amorphous Si$_{0.15}$C$_{0.65}$O$_{0.08}$H$_{0.12}$ (2.649 g/cc) was studied in ML-r2SCAN+rVV10 (remark: a learned potential made the glass), where its elastic modulus equals 261 GPa.